Machine-learning estimates, not calculations

ML-predicted hybrid DFT (HSE06) predicts that Pd migration by the interstitial mechanism in La2O3 [P-3m1] (hexagonal, charge +1) has a migration barrier of 0.72 eV.
surrogate DFT (r2SCAN) gives S_i migration in wurtzite ZnO (q = -2) a migration barrier of 1.07 eV.
estimated DFT (r2SCAN) gives Cr migration by the interstitial mechanism in SiC [F-43m] (3C, charge +2) a migration barrier of 3.3 eV.
ML-estimated hybrid DFT (HSE06) predicts that Zr migration by the interstitial mechanism in CdTe [F-43m] (zinc-blende, charge +1) has a migration barrier of 1.1 eV.
ML-DFT (r2SCAN) predicts that C-vacancy-assisted migration of C-site Mg in rock salt TiC has a migration barrier of 4.72 eV.
ML-DFT (r2SCAN) predicts that N_i migration in orthorhombic YF3 (q = +3) has a migration barrier of 1.02 eV.
ML-predicted hybrid DFT (HSE06) gives Sc_i migration in rhombohedral LiTaO3 (q = +3) a migration barrier of 2.66 eV.
ML-DFT (r2SCAN) predicts that Pt_i migration in zinc blende GaSb (q = 0) has a migration barrier of 0.51 eV.